Approximate values: calculated results with some random noise added.

The entry for an AlGaSb (Al fraction 0.3125)/InGaAs (In fraction 0.9375) heterostructure (substrate: In₀.₉₃₇₅Ga₀.₀₆₂₅As(001)) records the approximate HSE06 with spin–orbit coupling hole barrier from the first layer into the second as 0.6 eV.
For La0.5Y0.5Ga0.5Lu0.5O3/LaAl0.5Sc0.5O3 on Ca0.5Pb0.5Sn0.5Ti0.5O3(001), we find the approximate dielectric-dependent hybrid with spin–orbit coupling hole barrier from the first layer into the second to be about 0.4 eV.
For an InGaP (In fraction 0.625)/AlAs heterostructure (substrate: In₀.₆₂₅Ga₀.₃₇₅P(001)), we find the approximate HSE06 with spin–orbit coupling hole barrier from the first layer into the second to be 0.08 eV.
At the approximate dielectric-dependent hybrid with spin–orbit coupling level, the hole barrier from the first layer into the second for a PbHfO₃/BiInO₃ heterostructure (substrate: BaSnO₃(001)) is about 0.02 eV.
Within the approximate HSE06 with spin–orbit coupling approximation, the hole barrier from the first layer into the second for a MgSe/In₀.₁₂₅Al₀.₈₇₅As₀.₈₁₂₅Sb₀.₁₈₇₅ heterostructure (substrate: InP(110)) takes the value about -2.03 eV.
